Output of a DFT surrogate for possibly hypothetical materials (not calculations).

Calculations on the amorphous Al2O3/Zn3Tl interface with ML-r²SCAN (remark: a learned potential made the glass; this method failed a lab check) yield an effective work function of 3.81 eV.

With ML-HSE06 + spin-orbit coupling, we obtain for the HgMgTe (Hg fraction 0.375)–MgSeTe (Te fraction 0.75) heterointerface grown on Hg0.3125Mg0.6875Te(001) (remark: this method failed a lab check) a valence band offset ΔEv (positive if lower in MgSe0.25Te0.75) of 0.50 eV.

Calculations on the InGaSb (In fraction 0.5625)–Hg0.5Zn0.375Cd0.125Se heterointerface grown on GaSb(001) with ML-HSE06 + spin-orbit coupling (remark: this method failed a lab check) yield a conduction band offset ΔEc (positive if lower in In0.5625Ga0.4375Sb) of -0.78 eV.

With ML-r2SCAN+rVV10 with HSE06 band edges, we obtain for Pnma SrGd2O4(100) on P-3m1 HfS2(0001) (remark: 4f levels left out) a valence band offset ΔEv (positive if lower in HfS2) of 0.76 eV.

Calculations on orthorhombic BaZnRhGa (Amm2) with ML-r²SCAN yield a predicted energy band gap of 0.00 eV.

With ML-r²SCAN, we obtain for an orthorhombic ZrNbAl2(001) slab (Pnma) a meta-GGA (r2SCAN) adsorption energy for *H of -0.83 eV.

With ML-r²SCAN, we obtain for amorphous Y39Al35Si26 oxide (remark: a learned potential made the glass) a DC dielectric constant of 10.9.

With an ML model of a learned potential, we obtain for melt-quenched amorphous Ge9Se91 a density ρ of 4.02 g/cm³.